A fitted model's guesses (not calculations).

[ML-DFT (r2SCAN)] Sc₁₆O₁₅ (Pm3̄m, cubic): predicted VBM–CBM gap = 0.00 eV
[ML-r²SCAN+rVV10] Fr₂Se₃ (Cmc2₁, orthorhombic): predicted VBM–CBM gap = 1.03 eV
[ML-DFT (r2SCAN)] TeTa₂O₆ (Pnma, orthorhombic): predicted VBM–CBM gap = 2.47 eV
[ML-DFT (r2SCAN)] GdInO2 (P3m1): predicted VBM–CBM gap = 0.14 eV